Crystal & Symmetry & Case & Theory & Remark & Result \\
\hline
Sn2Si & Pmma, no. 51 & - & ML-r²SCAN & - & predicted electronic band gap 0.00 eV \\
V12WSi3 & Pmmm & - & ML-r²SCAN & - & predicted electronic band gap 0.00 eV \\
Sr2PuHfO6 & C2/m & (10-1) surface, from the bulk band edges & ML-HSE06 & - & VBM depth below vacuum 5.75 eV \\
YBe3As3 & R-3, no. 148 & - & ML-r²SCAN & - & CBM effective mass 0.46 m0 \\
SrSc2Si2O8 & C2/c & at 300 K & ML-r²SCAN & - & κ_L (isotopically pure) 2.14 W m-1 K-1 \\
LaNi4Zn8 & I4/mmm & - & ML-r²SCAN & without LO-TO splitting & highest Γ-point phonon frequency 249 cm^-1 \\
a-B0.5Hf0.41Si0.09O1.75 & - & - & ML-r²SCAN & a learned potential made the glass & static relative permittivity ε_r 9.0 \\
C16H12Br2N4O & Fdd2 & - & ML-HSE06 & - & predicted electronic band gap 3.82 eV \\
Mg2Fe2OSe2F2 & P-4m2, no. 115 & - & ML-r2SCAN and HSE06 & - & static dielectric constant 12.8 \\
half-Heusler TaRuSb(110)/tetragonal CuBSe2(101) & - & - & ML-r2SCAN+rVV10 & this method failed a lab check & work of separation 1.86 J m-2 \\
RhPt2B & Cmme, no. 67 & - & ML-r²SCAN & - & formation energy -0.21 eV per atom \\
Sc2LaAs3 & P-3m1 & (10-12) surface & ML-RPBE & - & RPBE adsorption energy of O -0.06 eV \\
amorphous La46Hf43Fe11 oxide & - & - & ML-r²SCAN & a learned potential made the glass & static relative permittivity ε_r 21.8 \\
KMgBi & P6_3/mmc, no. 194 & V_{Mg} migration, ion charge: 3, path: the easiest & ML-r2SCAN+rVV10 on a learned potential's paths & - & diffusion energy barrier 0.87 eV \\
MnNi2Ag4Se10 & P1, no. 1 & - & ML-HSE06 & - & predicted electronic band gap 0.00 eV \\
KNaTlBi & P4/nmm, no. 129 & Tl/Na site exchange, charge: 0 & ML-r²SCAN & - & antisite pair formation energy (nearby sites) 0.40 eV \\
RbIn3O5 & R32, no. 155 & - & ML-r2SCAN+rVV10 & - & bulk elastic modulus 111 GPa \\
trigonal TiSe2(0001)/hexagonal SrAgP(10-10) interface & - & - & ML-r2SCAN+rVV10 with HSE06 band edges & this method failed a lab check & electron injection barrier 1.08 eV \\
BaCo2O3 & Fdd2 & - & ML-r²SCAN & - & modulus of rigidity 27.8 GPa \\
Ca6Fe2In & Immm, no. 71 & - & ML-r²SCAN & - & predicted electronic band gap 0.00 eV \\
Rb2BiF8 & Imm2, no. 44 & - & ML-r²SCAN & - & valence-band hole effective mass 19.1 m0 \\
Mg3ZnSe4 & P-43m, no. 215 & Ni_{Zn} defect & ML-r2SCAN+rVV10 with HSE06 band edges & further charges may be stable & charge-state transition level (0/-1) referenced to the VBM 2.63 eV \\
Al3Zn5Co3 & P6_3/mmc, no. 194 & - & ML-r²SCAN & - & modulus of rigidity 60 GPa \\
a-Hf0.41La0.24Si0.24Nb0.11O1.935 & - & - & ML-r²SCAN & a learned potential made the glass & static relative permittivity ε_r 16.3 \\